Estimated by a model fitted to DFT

According to ML-hybrid DFT (HSE06), substitutional Ti on the Si site next to substitutional Sn on the Si site in β-silicon nitride (P63/m) has a pair binding energy (Sn_Si^0 + Ti_Si^- -> (Sn_Si-Ti_Si)^-, energy cost of separating the pair) of 0.01 eV.

According to ML-hybrid DFT (HSE06), interstitial Cu next to interstitial Cu in baddeleyite-type hafnium oxide has a pair binding energy (Cu_i^+ + Cu_i^2+ -> (Cu_i-Cu_i)^3+, energy cost of separating the pair) of -0.09 eV.

At the estimated hybrid DFT (HSE06) level, substitutional Sn on the Zr site next to substitutional Li on the Zr site in monoclinic zirconia (P21/c) shows a pair binding energy (Li_Zr^+ + Sn_Zr^0 -> (Li_Zr-Sn_Zr)^+, energy cost of separating the pair) of 0.32 eV.

At the ML-hybrid DFT (HSE06) level, Nb on Ga's site next to a vacancy of N in wurtzite GaN (P63mc) shows a pair binding energy (Nb_Ga^0 + V_N^0 -> (Nb_Ga-V_N)^0, energy cost of separating the pair) of 1.87 eV.

At the estimated hybrid DFT (HSE06) level, interstitial K next to a substitutional S atom in cubic diamond (carbon) shows a pair binding energy (neutral pair from neutral constituents, energy cost of separating the pair) of 2.55 eV.

According to ML-predicted hybrid DFT (HSE06), La on Hf's site next to Na on Hf's site in HfSiO4 (I41/amd) has a pair binding energy (neutral pair from neutral constituents, energy cost of separating the pair) of 0.63 eV.

According to ML-predicted hybrid DFT (HSE06), antisite O on the La sublattice next to antisite O on the La sublattice in rhombohedral lanthanum aluminate (R-3c) has a pair binding energy (O_La^2- + O_La^2- -> (O_La-O_La)^4-, energy cost of separating the pair) of 0.95 eV.

According to ML-estimated hybrid DFT (HSE06), substitutional Ti on the Cd site next to substitutional Be on the Cd site in cubic cadmium telluride has a pair binding energy (Fermi energy at mid-gap, energy cost of separating the pair) of 0.03 eV.

At the ML-estimated hybrid DFT (HSE06) level, substitutional Zr on the Al site next to substitutional Re on the Al site in wurtzite aluminum nitride (P63mc) shows a pair binding energy (Fermi energy at the conduction band edge, energy cost of separating the pair) of 0.98 eV.

According to ML-estimated hybrid DFT (HSE06), a substitutional Te atom next to a substitutional S atom in diamond-cubic germanium (Fd-3m) has a pair binding energy (Fermi energy at mid-gap, energy cost of separating the pair) of 1.39 eV.

At the ML-estimated hybrid DFT (HSE06) level, interstitial Li next to a missing O atom in cubic ceria shows a pair binding energy (V_O^2+ + Li_i^+ -> (V_O-Li_i)^3+, energy cost of separating the pair) of 0 eV.

According to ML-estimated hybrid DFT (HSE06), interstitial vanadium next to substitutional Cl on the O site in α-alumina has a pair binding energy (Cl_O^- + vanadium_i^- -> (Cl_O-vanadium_i)^2-, energy cost of separating the pair) of 1.05 eV.

According to ML-estimated hybrid DFT (HSE06), interstitial Ni next to substitutional Sr on the B site in boron nitride (F-43m) has a pair binding energy (Sr_B^0 + Ni_i^+ -> (Sr_B-Ni_i)^+, energy cost of separating the pair) of 2.11 eV.

At the ML-estimated hybrid DFT (HSE06) level, substitutional S on the O site next to substitutional Ba on the Be site in wurtzite beryllium oxide (P63mc) shows a pair binding energy (Ba_Be^+ + S_O^+ -> (Ba_Be-S_O)^2+, energy cost of separating the pair) of 2.01 eV.

According to ML-hybrid DFT (HSE06), substitutional Ti on the Ga site next to substitutional Fe on the Ga site in monoclinic gallium oxide has a pair binding energy (Fe_Ga^0 + Ti_Ga^+ -> (Fe_Ga-Ti_Ga)^+, energy cost of separating the pair) of 0.05 eV.

At the surrogate hybrid DFT (HSE06) level, substitutional Zn on the Si site next to substitutional I on the Si site in 4H-silicon carbide shows a pair binding energy (Fermi energy at the conduction band edge, energy cost of separating the pair) of -0.05 eV.

According to ML-hybrid DFT (HSE06), substitutional Zr on the Zn site next to substitutional Sn on the Zn site in wurtzite zinc oxide has a pair binding energy (Sn_Zn^+ + Zr_Zn^2+ + e⁻ -> (Sn_Zn-Zr_Zn)^2+, energy cost of separating the pair) of 0 eV.

According to ML-estimated hybrid DFT (HSE06), substitutional Hf on the Sn site next to substitutional F on the O site in alpha-tin monoxide (P4/nmm) has a pair binding energy (F_O^+ + Hf_Sn^0 -> (F_O-Hf_Sn)^+, energy cost of separating the pair) of 0 eV.

According to ML-estimated hybrid DFT (HSE06), La on Sn's site next to interstitial Fe in rutile SnO2 (P42/mnm) has a pair binding energy (Fermi energy at the valence band edge, energy cost of separating the pair) of 0.65 eV.

According to estimated hybrid DFT (HSE06), interstitial Na next to a missing O atom in hexagonal lanthanum oxide has a pair binding energy (V_O^2+ + Na_i^+ -> (V_O-Na_i)^3+, energy cost of separating the pair) of -0.13 eV.

According to surrogate hybrid DFT (HSE06), substitutional Ga on the Ti site next to substitutional Cd on the Sr site in antiferrodistortive strontium titanate has a pair binding energy (neutral pair from neutral constituents, energy cost of separating the pair) of 0.07 eV.

According to ML-estimated hybrid DFT (HSE06), Mn on Ga's site next to Zn on Ga's site in zinc-blende GaAs (F-43m) has a pair binding energy (Mn_Ga^+ + Zn_Ga^- -> (Mn_Ga-Zn_Ga)^0, energy cost of separating the pair) of 0.31 eV.

According to ML-predicted hybrid DFT (HSE06), substitutional Ta on the Ti site next to substitutional S on the O site in rutile titanium dioxide has a pair binding energy (S_O^4+ + Ta_Ti^+ -> (S_O-Ta_Ti)^5+, energy cost of separating the pair) of -0.21 eV.

At the ML-estimated hybrid DFT (HSE06) level, substitutional Li on the B site next to substitutional I on the As site in cubic boron arsenide (F-43m) shows a pair binding energy (Fermi energy at mid-gap, energy cost of separating the pair) of 2.53 eV.